Rough figures, taken from calculations and perturbed at random.

The entry for Pb (001) on an Al-terminated V₂AlC (0001) substrate records the approximate r2SCAN+rVV10 work of separation as about 1.58 J m⁻².
As for Li(110) on AlN(10−10) (wurtzite structure) (remark: this method failed its lab check), the work of separation with approximate r2SCAN+rVV10 comes out at about 1.9 J m⁻².
For In (101) on a TeO₂ (101) substrate (remark: this method failed its lab check), the work of separation at the approximate r2SCAN+rVV10 level of theory is 0.72 J m⁻².
If approximate r2SCAN+rVV10 is used for R-3m Ca2Pt3O8(0001) on Fm-3m ZrO2(111), the resulting work of separation is about 1.4 J m⁻².
For the work of separation for two-layer SbSe₂ (remark: this method failed a lab check: work of separation), the approximate r2SCAN+rVV10 value is 0.59 J m⁻².
Approximate r2SCAN+rVV10 puts the work of separation for AlB2-type YSi₂ (101̄1)/Pd₃S (110) at about 3.35 J m⁻².
The approximate r2SCAN+rVV10 prediction for the work of separation of monoclinic MoO₂ (101̄)/Cu₂SiS₃ (010) (remark: this method failed a lab check: work of separation) is about 1.98 J m⁻².
The approximate r2SCAN+rVV10 work of separation for CsBr (110)/BaSe (100) is 0.41 J m⁻².
With the approximate r2SCAN+rVV10 functional, the work of separation for Rh (111)/Ba₂ZrS₄ (001) (remark: this method failed a lab check: work of separation) works out to 1.68 J m⁻².
In approximate r2SCAN+rVV10, the work of separation associated with K(110) on W-ended WC(0001) (tungsten carbide structure) is 1.40 J m⁻².
The approximate r2SCAN+rVV10 number for the work of separation of Pt₂Si (100)/NiO (100) (remark: this method failed a lab check: work of separation) is about 1.26 J m⁻².
If approximate r2SCAN+rVV10 is used for CrO₂ (100)/ScAl₃ (100), the resulting work of separation is about 3.74 J m⁻².
For the work of separation of TiAl (001)/BaGeO₃ (001) (remark: this method failed a lab check: work of separation), approximate r2SCAN+rVV10 yields about 1.27 J m⁻².
